Output of a DFT surrogate for real and hypothetical materials (not first-principles results):

With ML-r2SCAN+rVV10, we obtain for CuAu(001) [P4/mmm] on top of BaSnO₃(100) [Pm3̄m] (remark: this method failed a lab check) a work of separation of 2.22 J/m².
Calculations on LaCu₂(101̄1) [P6/mmm] on top of InAs(100) [F4̄3m] with ML-r2SCAN+rVV10 (remark: this method failed a lab check) yield a work of separation of 2.10 J/m².